ML estimates for known or invented materials.

| crystal | functional | remark | work of separation [J/m²] |
|---|---|---|---|
| cubic yttrium antimonide (100)/orthorhombic antimony trisulfide (100) | ML-r2SCAN+rVV10 | this method failed a lab check | 0.44 |